Surrogate-model predictions for materials that may not exist.

ML-r2SCAN run on Fe3Au2Rh4 [C2/m] finished: resistivity times mean free path = 13.5 ×10⁻¹⁶ Ω m²
ML-r2SCAN run on LaIrAl3 [I4mm, #107] finished: density = 6.75 g/cm³
ML-r2SCAN run on CaBi2PtW2 [Cmmm, #65] finished: interband ε2 (1.5 eV) = 18.1
ML-r²SCAN+rVV10 run on Sr2Ba2SbAsO [I4mm, #107] finished: zero point energy = 23.2 meV/atom